Estimates for ideal, clean interfaces

surrogate r2SCAN+rVV10 run on Nb3Ge(100) (Pm-3n) grown on Ag2BaSnSe4(001) (I222) (remark: this method failed a lab check: work of separation) finished: work of separation = 2.36 J/m^2
surrogate r2SCAN+rVV10 run on MgSb2O6(001) (P4_2/mnm) grown on BaS(100) (Fm-3m) finished: work of separation = 1.89 J/m^2
surrogate r2SCAN+rVV10 run on TbHg(100) (Pm-3m) grown on Ir4Si5(001) (P2_1/m) finished: work of separation = 3.64 J/m^2
surrogate r2SCAN+rVV10 run on MnSb(10-11) (P6_3/mmc) grown on Ni(100) (Fm-3m) finished: work of separation = 3.18 J/m^2
surrogate r2SCAN+rVV10 run on Ni(111) on ScPO4(100) (zircon structure) (remark: this method failed a lab check: a work of adhesion's change between two substrates) finished: work of separation = 0.85 J/m^2
surrogate r2SCAN+rVV10 run on Pnma CoB(001) on Cmc21 Al4CO4(110) (remark: this method failed a lab check: work of separation) finished: work of separation = 1.48 J/m^2
surrogate r2SCAN+rVV10 run on Cu2ZnGeS4(001) (I-42m) grown on BaF2(111) (Fm-3m) finished: work of separation = 0.41 J/m^2
surrogate r2SCAN+rVV10 run on SrHg(111) (Pm-3m) grown on Si(110) (Fd-3m) (remark: this method failed a lab check: work of separation) finished: work of separation = 1.84 J/m^2
surrogate r2SCAN+rVV10 run on Cr(110) (Im-3m) grown on Co2Al9(001) (P2_1/c) finished: work of separation = 3.66 J/m^2
surrogate r2SCAN+rVV10 run on HfN(100) (Fm-3m) grown on InTe(111) (Fm-3m) finished: work of separation = 1.43 J/m^2
surrogate r2SCAN+rVV10 run on FeAs2(010) (Pnnm) grown on CdCN2(01-12) (R-3m) finished: work of separation = 0.75 J/m^2
surrogate r2SCAN+rVV10 run on LaAlO3(10-14) (R-3c) grown on NbRuSb(110) (F-43m) finished: work of separation = 1.44 J/m^2